Estimated by a model fitted to DFT

zinc-blende InP, nearest-neighbor pair of W replacing an In atom and Si at an In site / ML-HSE06 (remark: shallow levels aren't counted) / +3/+2 level relative to the VBM 0.44 eV
bulk 2H-WS2, In_W substitutional defect in the first coordination shell of a single Br atom replacing S / estimated HSE06 (remark: shallow levels aren't counted) / (0/-1) level measured from the valence band maximum 0.06 eV